Machine-learning estimates, not calculations

formula  space group  system  theory  remark  (−1/0) CTL above the VBM [eV]
HfO2  Pca21  Al on Hf's site next to interstitial Fe  ML-predicted hybrid DFT (HSE06)  shallow levels aren't counted  4.06